Rough figures, taken from calculations and perturbed at random.

For the F_O–Ga_Al complex in theta-alumina, we find the approximate HSE06 metastable transition level above valence band (+1/0) to be 4.68 eV.
The approximate HSE06 number for the metastable transition level above valence band (-4/-5) of the v_O–v_Zr complex in HZO (HfZrO₄) (Pc, alloy in an ordered configuration) is about 5.3 eV.
In this work, the metastable transition level above valence band (0/-1) for the Si_Sc–v_Sc complex in cubic scandium oxide at the approximate HSE06 level is 1.82 eV.
Result for the Cl_O defect in cuprite cuprous oxide, approximate r2SCAN level, metastable transition level above valence band (+1/0): about 0.05 eV.
Modelling the N_O defect in anatase titanium dioxide (I4₁/amd) with approximate HSE06, one finds that the metastable transition level above valence band (+3/+2) is 1.33 eV.
The approximate r2SCAN prediction for the metastable transition level above valence band (-1/-2) of Al on Hf's site next to interstitial Cu in monoclinic HfO2 (P21/c) is about 4.29 eV.
Using approximate r2SCAN, we find that the metastable transition level above valence band (0/-1) for Ga on Al's site next to Ga on Al's site in alpha-Al2O3 (R-3c) is about 6.5 eV.
Note on the Ba_Hf–S_O complex in baddeleyite-type hafnium oxide: metastable transition level above valence band (+2/+1) with approximate HSE06 is 3.3 eV.
Within the approximate r2SCAN approximation, the metastable transition level above valence band (+1/0) for the C_O defect in low quartz (silica) takes the value 0.4 eV.
The metastable transition level above valence band (+1/0) for the C_As–C_As complex in CuAu-I ordered As₂GaIn (P-4m2, alloy in an ordered configuration) (remark: the host may rearrange around C_As–C_As(0)), according to approximate r2SCAN, is 0.37 eV.
Going by approximate r2SCAN, the metastable transition level above valence band (+3/+2) for the In_Hf–N_O complex in baddeleyite-type hafnium oxide should be about 1.22 eV.
System: the Y_Al–Nᵢ complex in aluminum nitride (AlN); functional: approximate HSE06; metastable transition level above valence band (-1/-2): about 5.65 eV.
The approximate HSE06 result for the metastable transition level above valence band (0/-1) of the Si_Zr–Hᵢ complex in monoclinic zirconia (P2₁/c) is 2.79 eV.
